Values estimated by a neural network:

[ML-r²SCAN] CSi₆₄ (No. 215) (remark: without LO-TO splitting): highest zone-center phonon = 537 cm-1